Estimates, from a fitted model

Does anyone have the ML-estimated band gap of Li2CBr3 handy?
It's 4.35 eV.

- AgHf0.89Mo1.11O6 (Fd-3m): ML-estimated fundamental band gap ~ 3.1 eV

<!-- Zn2TbRbCs2Cl10 ML-estimated band gap: 5.18 electron-volts -->

NbSiHO5 shows an ML-estimated fundamental gap of around 4.32 eV.